# Predictions of a model fitted to DFT (not simulated directly)

O6ScSnTa [P-421m] was studied in ML-r2SCAN+U+rVV10, where its theoretical density equals 6.9 g/cm³.
Within ML-r2SCAN+rVV10 and r2SCAN, Ag2CdGeS4 [I-42m] is found to have a vibrational frequency with the highest IR intensity of 352 1/cm.